Estimated by a model fitted to DFT

| Compound | Method | Ideal work of separation (W_sep) [J/m^2] |
|---|---|---|
| Zr5Te6(10-11)/Ag2F(01-11) interface | estimated r2SCAN+rVV10 | 1.26 |
| YNi2(111)/TiRe(111) interface | estimated r2SCAN+rVV10 | 3.8 |